# Output of a DFT surrogate

Crystal, Symmetry, Functional, Energy separation to the next conduction band of the same spin [eV]
BiCr4O12, C2/c, ML-DFT (r2SCAN), 0.00
Ni(CH4N2S)2(SCN)2, "P-1, no. 2", ML-r²SCAN+rVV10, 0.12
K2CeHoSe4, "P2/m, no. 10", ML-r²SCAN+rVV10, 0.03
FrK3Ni4P4O16, "R-3, no. 148", ML-r²SCAN+U, 0.01
Pb2CaOsO6, "P-1, no. 2", ML-DFT (r2SCAN), 0.11
Sr3MnSn2O9, "P-3m1, no. 164", ML-r²SCAN+U, 0.38
Ni(Sb2H8N2)(Sb2O4), "C2/m, no. 12", ML-r²SCAN+rVV10, 0.28
K2NiF4-type rubidium tetrafluoromanganate(II), -, ML-r²SCAN+U, 1.55